Surrogate-model predictions

| Crystal | Theory | Remark | Work of separation [J/m²] |
|---|---|---|---|
| I-42m Cu2CdSiTe4(001) on Fm-3m KCl(100) | surrogate r2SCAN+rVV10 | - | 0.3 |
| LaRu2(110)/TaRu(101) interface | surrogate r2SCAN+rVV10 | - | 4.3 |
| ZrRu(100)/Lu(10-11) interface | surrogate r2SCAN+rVV10 | - | 5.2 |
| I41/amd Zr9S2(001) on Im-3m Nb(110) | surrogate r2SCAN+rVV10 | - | 3.7 |
| R-3m CsICl2(11-20) on Immm Sr2PdO3(001) | surrogate r2SCAN+rVV10 | - | 0.4 |
| rhombohedral Al2O3(0001)/InSb(111)A interface | surrogate r2SCAN+rVV10 | - | 0.9 |
| hexagonal C(0001)/K2PdCl6(111) interface | surrogate r2SCAN+rVV10 | this method failed a lab check: work of separation | 0.2 |
| P6/mmm YSi2(10-11) on R-3m RbSmO2(0001) | surrogate r2SCAN+rVV10 | this method failed a lab check: work of separation | 0.3 |
| P4/mmm FePd(001) on C2/m Al2O3(100) | surrogate r2SCAN+rVV10 | this method failed a lab check: work of separation | 1.3 |
| V(100)/Rb2HgO2(001) interface | surrogate r2SCAN+rVV10 | this method failed a lab check: work of separation | 0.3 |
| MgMoN2(0001)/cubic C(111) interface | surrogate r2SCAN+rVV10 | - | 2.8 |
| PtSn2(111)/Gd2BiO2(101) interface | surrogate r2SCAN+rVV10 | - | 0.8 |